Values estimated by a neural network for possibly hypothetical materials

When W2B on GaAs(001) is calculated with ML-r²SCAN, the interface energy is 2.1 J m⁻².

We ran ML-r²SCAN on GdBiIrO6 (C2, No. 5) and found that its effective mass of electrons is 3 m_e.

When CoYZr metallic glass (atomic ratio Co:Y:Zr = 68:17:15) is calculated with ML-r²SCAN (remark: a learned potential made the glass), the formation energy E_f is 0.0 eV/atom.

When a (11-1)-oriented surface of Y6RuTe5 (C2/m, No. 12) is calculated with ML-DFT-LDA, the γ_surf is 0.8 J m⁻².

We ran ML-r2SCAN on a learned potential's paths on Sb_i diffusion in Sm3Au3Sb4 (I-43d, No. 220) (path: the easiest) and found that its migration energy ΔEm is 0.6 eV.

We ran ML-r2SCAN+rVV10 on amorphous Hf79N21 oxynitride with 17% N (remark: a learned potential made the glass) and found that its elastic modulus is 153 GPa.

When a (100)-oriented surface of HfAlGaBIr4 (Imm2, No. 44) is calculated with ML-RPBE, the RPBE-calculated hydrogen adsorption energy ΔE_H* is -0.6 eV.

We ran ML-HSE on Hf16Co4Ge7P10 (Cmcm, No. 63) and found that its ΔEf is -1.1 eV/atom.

When As2Si (Imma, No. 74) is calculated with ML-r²SCAN, the predicted bandgap is 0.7 eV.

We ran ML-r2SCAN+rVV10 with HSE06 band edges on CdS(110) [F-43m]/Sr3As4(110) [Fdd2] and found that its valence band offset Ev(CdS) − Ev(Sr3As4) is -1.4 eV.

When a neutral oxygen vacancy defect in CuAlO2 (R-3m, No. 166) (under oxygen-rich conditions) is calculated with ML-r²SCAN, the defect formation energy is 6.1 eV.

When Tm5NiPb3 (P63/mcm, No. 193) is calculated with ML-r2SCAN, quasi-harmonic to first order, the mean linear thermal expansion coefficient at 300 K from r2SCAN is 13 10⁻⁶/K.